Approximate values: calculated results with some random noise added.

We consider an aluminum–copper defect pair (Al_Si–Cu_i) in diamond cubic silicon, for which the approximate HSE06 binding energy (positive if they attract) (between neutral defects) is about 1.59 eV.
The approximate r2SCAN number for the solute-vacancy binding energy (positive if they attract) of migration of the Mg_Al–Vac_Al pair in fcc aluminum (Fm-3m) is about 0.0 eV.
Approximate r²SCAN+rVV10 with HSE06 band edges puts the hole barrier for the Ti5Si3 (10-11)/Bi2Al4O9 (001) contact (remark: this method failed a lab check: a barrier's change between two metals on one substrate) at about 2.84 eV.
For the Cu Σ5(310) GB with S and O interstitials at sites 1 and 3, respectively, the segregation energy per defect expected from approximate LDA (Quantum ESPRESSO, on a learned potential's structure, mesh ang: 42) is -1.18 eV.
This section concerns migration of the F_O–Vac_O pair in rocksalt magnesia (Fm-3m, q=+3) (remark: The guest and the vacancy have formal charges of one sign, so they may repel, and be kept together only by the definition), whose migration barrier (in all three dimensions) in approximate r2SCAN is about 1.0 eV.
The segregation energy from the bulk obtained with approximate r²SCAN (VASP, relaxed, k points: 4) for As substituting for Si in plane 3 (site 1, 4 Si neighbors) at the a-Ti0.33Si0.67/Si interface, sample 2 is -0.37 eV.
Result for WTe2 on HfSeS (remark: unreliable, as it has next to no gap), approximate r²SCAN+rVV10 with HSE06 band edges level, electron barrier from the lower sheet into the upper: about 0.74 eV.
Entry for a vacancy–vacancy defect pair (Vac_O–Vac_O) in cubic indium sesquioxide: approximate r2SCAN transition level above valence band (+4/+2) = about 0.7 eV.
For a sulfur–scandium defect pair (S_O–Sc_Hf) in monoclinic hafnium dioxide (P2_1/c) (remark: a level of S_O–Sc_Hf may be missing), approximate HSE06 gives the transition level above valence band (+3/+1) as about 1.60 eV.
Within the approximate r²SCAN+rVV10 with HSE06 band edges approximation, the electron barrier for Fm-3m Cu(110) on Fd-3m La2Hf2O7(110) (remark: this method failed a lab check: a barrier's change between two metals on one substrate) takes the value 1.9 eV.
